Surrogate-model predictions

* Nb$_{3}$B$_{4}$(001) on a MgSb$_{2}$O$_{6}$(001) substrate: ML-r²SCAN+rVV10 (remark: this method failed a lab check: work of separation) work of separation per unit area 4.78 J m-2
* F-43m BN(110) on P4/mmm K2PdCl4(201): ML-r²SCAN+rVV10 work of separation per unit area 0.36 J m-2
* Pm(0001) on a NiS(11-20) substrate: ML-r²SCAN+rVV10 work of separation per unit area 3.52 J m-2
* V$_{3}$B$_{4}$(001) on a SnTe(100) substrate: ML-r²SCAN+rVV10 (remark: this method failed a lab check: work of separation) work of separation per unit area 2.45 J m-2